Surrogate-model predictions for real and hypothetical materials:

According to ML-r²SCAN+rVV10, amorphous hafnium yttrium aluminum oxynitride (Hf0.6Y0.22Al0.18O1.47N0.22) (remark: a learned potential made the glass) has a Young's modulus of 143 GPa. According to ML-r²SCAN+rVV10, amorphous Si0.6P0.26Al0.14O2.06 (remark: a learned potential made the glass) has a formation energy of -2.8 eV/atom. At the ML-r²SCAN+rVV10 with HSE06 band edges level, the GaP(100)/Ca2GeO4(010) interface shows a valence offset (film less substrate) of 3.2 eV. According to ML-r²SCAN+U and HSE06, Sr2CrVO7 (Cm) has an electronic permittivity of 3.4. At the ML model of the study of a defect (r²SCAN, against HSE06's band edges) level, the H_i defect in K2MgSbI (P4/nmm) (remark: further charges may be stable) shows a defect's formation energy in mid-gap, under the growth that favours it of 1.6 eV. At the ML-r²SCAN+rVV10 with HSE06 band edges level, F-43m ZnTe(110) on Pnna GeAsSe(001) shows a valence offset (film less substrate) of 0.7 eV. At the ML-r²SCAN with HSE06 band edges level, Y2In on Ge(001) (remark: this method failed a lab check) shows an electron barrier of 0.2 eV. At the ML-r²SCAN level, Ni in Au at 800 K shows a free energy of segregation to grain boundaries of -0.2 eV. At the ML-HSE06 level, amorphous Te0.61As0.21Ge0.14S0.04 (remark: a learned potential made the glass) shows a predicted gap without tail states of 1.4 eV. At the ML-r²SCAN+rVV10 level, the TaN-terminated TaN(10−11) (tungsten carbide structure)/Nb(110) interface (remark: this method failed a lab check) shows a work of separation of 4.0 J/m². According to ML-r²SCAN, quasi-harmonic to first order, Li2BaBi4O12 (C2/m) has a mean linear thermal expansion at 300 K by r2SCAN of 11 10⁻⁶/K. At the ML-vdW-DF3-opt2 level, Ti3Cr3C2NO3 (C2/m) shows a predicted band gap of 0.0 eV. At the ML-r²SCAN+rVV10 level, the Hf-terminated SrHfO3(101) (orthorhombic perovskite structure)/Cu3Au(111) interface (remark: this method failed a lab check) shows a work of separation of 1.2 J/m². At the ML-r²SCAN+U level, Ba2Fe2Ge4O13 (P3m1) (remark: without LO-TO splitting) shows a top optical phonon of 883 cm-1. At the ML-r²SCAN level, Zn2Pd2Ce (C2/c) shows an energy of formation of -0.6 eV/atom. According to ML-r²SCAN+rVV10 with HSE06 band edges, a vanadium-for-indium substitution in InAs (indium monoarsenide) (F-43m) (growth conditions most conducive to defect formation) (remark: further charges may be stable) has a formation energy with Fermi level in mid gap of 1.2 eV. According to ML-r²SCAN+U, YFeTeO6 (P-31c) has a mean electron mass of 13 m_e. According to ML-r²SCAN, Nb3Au2 on InP(001) has an interface energy of 0.0 J/m². At the ML model of a learned potential level, amorphous Se0.41As0.29Sb0.22Te0.08 shows a density of 4.9 g/cm³. At the ML-r²SCAN+U level, ordered Cs0.25Na0.75CoO2 (Fmm2) shows a shear modulus of 27 GPa. According to ML-r²SCAN+rVV10, amorphous Ca0.52Se0.27Ge0.21 (remark: a learned potential made the glass) has a formation energy of -1.1 eV/atom. At the ML-HSE06 level, Ca9As2P3H9N2 (P2_1) shows a predicted band gap of 2.0 eV. According to ML-r²SCAN, Si5TiRu6 (Immm) has a plasma frequency of 3.3 eV. At the ML-r²SCAN level, Hf5As2H4 (P4/mmm) shows a predicted band gap of 0.0 eV.